formula, space group, theory, hole mass [mₑ]
Al3O7SmSr, No. 6, ML-DFT-r2SCAN, 4.3
Al2Se3Te2, No. 11, ML-r2SCAN+rVV10, 0.67